Compound, Symmetry, Functional, Largest gap in the phonon spectrum [1/cm]
cubic NiGa₂O₄, "Fd3̄m, #227", ML-r2SCAN+U, 15
tetragonal Cu₄TeSe₅, "I4/m, #87", ML-r²SCAN, 2
hexagonal Cu₂PbC, "P6₃/mmc, #194", ML-r²SCAN, 663
triclinic YNb₃B₂, "P1̄, #2", ML-r²SCAN, 122
hexagonal ScMgSbTe, "P6₃mc, #186", ML-r2SCAN+rVV10, 16
CsB3, I4/mcm, ML-r²SCAN, 276
YLaO2Se, P21/m, ML-r²SCAN, 14
La16YAl3Rh4, P6/m, ML-r²SCAN, 16
monoclinic Ga₄B₆Se₆O₉, "Cc, #9", ML-r²SCAN, 221
orthorhombic Pr₃PO₇, "Pnma, #62", ML-r²SCAN, 192
cubic GaY₃As₄, "P4̄3m, #215", ML-r²SCAN, 0
rhombohedral Ra₃Mo₂O₉, "R3̄c, #167", ML-r²SCAN, 134
tetragonal Sc₄GeAs₃, "I4/mmm, #139", ML-r²SCAN, 2
monoclinic CdIn₄Sb₄O, "P2/m, #10", ML-r2SCAN+rVV10, 103
orthorhombic Ba₂CdP₂, "Cmc2₁, #36", ML-r²SCAN, 15
orthorhombic Li₈V₈Se₃O₂₁, "Pca2₁, #29", ML-r2SCAN+U, 31